Estimated by a model fitted to DFT

Task: estimate the surrogate r2SCAN+rVV10 result for Fm-3m LiI(100) on Amm2 KNbO3(100).
Answer: work of separation 0.26 J/m²

Q: What does surrogate r2SCAN+rVV10 give for P-3m1 Pr2O2S(0001) on a P4/nmm AgLaOS(001) substrate?
A: The work of separation is 0.79 J/m².

Q: What does surrogate r2SCAN+rVV10 give for P63mc MoN(10-10) on I4/mmm ZrH2(101)?
A: The work of separation is 2.86 J/m².

Task: estimate the surrogate r2SCAN+rVV10 result for I-4 Cu2ZnSnS4(100) on a Pnma MoO3(100) substrate.
Answer: work of separation 0.29 J/m²

Q: What does surrogate r2SCAN+rVV10 give for P63/mmc Be(0001) on P-3m1 SiTe2(10-10)?
A: The work of separation is 0.75 J/m².

Task: estimate the surrogate r2SCAN+rVV10 result for Pnma IrSi(010) on Pm-3m AuZn(110).
Answer: work of separation 2.73 J/m²

Task: estimate the surrogate r2SCAN+rVV10 result for Cmcm ZrSi(001) on a Pnma Nb2C(100) substrate.
Answer: work of separation 3.95 J/m²

Q: What does surrogate r2SCAN+rVV10 give for Ibam Ba2ZnSb2(110) on a R-3m RbSmSe2(10-14) substrate?
A: The work of separation is 0.44 J/m².

Q: What does surrogate r2SCAN+rVV10 give for P63/mcm Sc5Si3(10-10) on R-3m Ca2AsI(0001) (remark: this method failed a lab check: work of separation)?
A: The work of separation is 0.48 J/m².

Task: estimate the surrogate r2SCAN+rVV10 result for Fm-3m Ar(111) on a P42/mnm TiO2(100) substrate.
Answer: work of separation 0.15 J/m²

Task: estimate the surrogate r2SCAN+rVV10 result for P-3m1 Ta2C(0001) on an I4/mcm Pt3Ge(101) substrate.
Answer: work of separation 5.39 J/m²

Task: estimate the surrogate r2SCAN+rVV10 result for Fm-3m CdO(100) on a Fm-3m SrSe(100) substrate.
Answer: work of separation 0.69 J/m²

Q: What does surrogate r2SCAN+rVV10 give for Cmc21 BaZnF4(010) on an I-42d ZnSnAs2(110) substrate?
A: The work of separation is 0.57 J/m².

Task: estimate the surrogate r2SCAN+rVV10 result for Pnma NiGe(001) on a Fm-3m NiSi2(111) substrate.
Answer: work of separation 2.3 J/m²

Q: What does surrogate r2SCAN+rVV10 give for P-3m1 Ta2C(0001) on a Fd-3m ScNi2(111) substrate?
A: The work of separation is 5.16 J/m².

Task: estimate the surrogate r2SCAN+rVV10 result for Pmmn Cu3Sn(100) on R-3m RbHoSe2(10-14) (remark: this method failed a lab check: work of separation).
Answer: work of separation 0.65 J/m²

Q: What does surrogate r2SCAN+rVV10 give for Pm-3m Pd3Sn(110) on P213 RhSi(110)?
A: The work of separation is 3.17 J/m².

Task: estimate the surrogate r2SCAN+rVV10 result for P2/c ScNbO4(010) on an I41/a CaWO4(101) substrate.
Answer: work of separation 0.87 J/m²

Q: What does surrogate r2SCAN+rVV10 give for Ccce AuSn4(010) on a Pm-3m AuZn(100) substrate?
A: The work of separation is 1.74 J/m².

Q: What does surrogate r2SCAN+rVV10 give for C2/m NbTe2(10-1) on a Pm-3m HoRh(110) substrate?
A: The work of separation is 1.5 J/m².

Task: estimate the surrogate r2SCAN+rVV10 result for P63/mcm Zr5Ge3(0001) on a R-3m PtTe(0001) substrate.
Answer: work of separation 2 J/m²

Q: What does surrogate r2SCAN+rVV10 give for Fm-3m PrN(100) on a P4/nmm LaOBr(001) substrate?
A: The work of separation is 0.34 J/m².

Q: What does surrogate r2SCAN+rVV10 give for P63/mmc Ta4AlC3(0001) on P-3m1 CaZn2P2(0001) (remark: this method failed a lab check: work of separation)?
A: The work of separation is 2.58 J/m².

Q: What does surrogate r2SCAN+rVV10 give for Pm-3m TlCl(100) on a P41212 MgAs4(101) substrate?
A: The work of separation is 0.46 J/m².